# Output of a DFT surrogate

Crystal & Symmetry & System & Method & Remark & Result \\
\hline
In₀.₄₃₇₅Ga₀.₅₆₂₅As₀.₅₆₂₅P₀.₄₃₇₅/HgₓCd₁₋ₓS (x = 0.1875) (substrate: InAs₀.₇₅P₀.₂₅(110)) & - & - & ML-HSE06 + SOC & this method failed a lab check & valence-band offset (first layer minus the second layer) 1.05 eV \\
lanthanum zirconate (La₂Zr₂O₇) & P1 & - & ML-HSE & - & predicted energy gap 5.44 eV \\
Sr3Th2HfP6 & P1 & - & ML-HSE & - & predicted energy gap 0.72 eV \\
a-B₄₈Co₃₇Ni₁₅ & - & - & ML-r²SCAN & a learned potential made the glass & energy of formation ΔEf -0.05 eV/atom \\
Hf2NiOsSn2 & I-42d & - & ML-r²SCAN & - & electron effective mass 0.87 mₑ \\
CoMgSi & P2₁/m & neutral vacancy on the Co sublattice, Co-rich chemical potentials & ML-r²SCAN & - & defect formation energy 1.27 eV \\
ZnAl₃GeN₅ & P1 & - & ML-r²SCAN & - & rigidity modulus 122 GPa \\
Ag2Be2SnS5 & P21/m & at 300 K & ML-r²SCAN+rVV10 & - & lattice thermal conductivity κl in the absence of isotopic disorder 1.21 W/(m·K) \\
monolayer antimonene on Ag(111) & - & - & ML-r²SCAN+rVV10 with HSE06 band edges & this method failed a lab check & electron Schottky barrier 0.59 eV \\
Cs2SrTi2O6 & I4/mmm & (111) surface & ML-r²SCAN & - & specific surface energy 0.53 J/m^2 \\
Sn₃SeS₄ & I4̄2m & - & ML-r²SCAN+rVV10 & - & K0 34.3 GPa \\
Nb₃Ir/AlN (0001) metal-semiconductor junction & - & - & ML-r²SCAN with HSE06 band edges & this method failed a lab check & electron Schottky barrier 2.68 eV \\
ordered CdGe₀.₅Sn₀.₅P₂ & I4̄ & vacancy on the Sn sublattice, Δμ at the growth limit of lowest defect ΔHf & ML-r²SCAN with HSE06 band edges & further charges may be stable & formation energy with the Fermi level at midgap 1.97 eV \\
Sr5CaSe6 & C2/m & (010) surface & ML-r²SCAN+rVV10 & - & specific surface energy 0.95 J/m^2 \\
Au₃Ga electrode on a-HfO₂, interfacial oxygen 7 nm⁻² & - & - & ML-r²SCAN & a learned potential made the glass & work of separation with slabs frozen at the interface geometry 3.60 J/m^2 \\
Ni (111)/monolayer HfSe₂ & - & - & ML-r²SCAN+rVV10 & - & unrelaxed interfacial cleavage energy 1.13 J/m^2 \\
La7UP9N24 & P-1 & - & ML-r²SCAN & - & electron effective mass 16.9 mₑ \\
Sr₃Zn₂O₅ & C2 & evaluated at temperature T = 300 K & ML-r²SCAN & - & lattice thermal conductivity κl in the absence of isotopic disorder 2.45 W/(m·K) \\
(110)-oriented ZrWSb₂ surface & Fm3̄m & - & ML-r²SCAN & - & work function 4.28 eV \\
(100)-oriented NiPtBr₆ surface & R3̄ & from the bulk band edges & ML-HSE & - & ionisation energy 7.47 eV \\
LiAmSe₂ & R3̄m & - & ML-GGA-PBEsol & - & predicted energy gap 0.00 eV \\
(011̄3)-oriented Y₃As₂S surface & P3̄m1 & - & ML-r²SCAN+rVV10 & - & specific surface energy 1.04 J/m^2 \\
Zn2PdF8 & C2/m & - & ML-r²SCAN & - & rigidity modulus 26.5 GPa \\
ScAg₂Al & Fm3̄m & Al–Sc antisite pair, charge: 0 & ML-r²SCAN & - & energy cost of swapping two nearby atoms 1.35 eV \\